Neural-network predictions (not calculations):

We ran ML-r2SCAN on Y5Zr (space group P-62m, No. 189) and found that its DOS(E_F) is 0.97 per eV per atom.

When AlVO3 (space group C2/c, No. 15) is calculated with ML-r2SCAN, the Weiss temperature is -43 K.

We ran ML-r2SCAN on SrHf4(VO4)6 (space group R-3) and found that its lateral contraction ratio ν is 0.210.

We ran ML-r2SCAN + SOC on Na2BiInBr6 (space group P21/c) and found that its spin-orbit-induced spin splitting in the conduction band is 0.0 meV.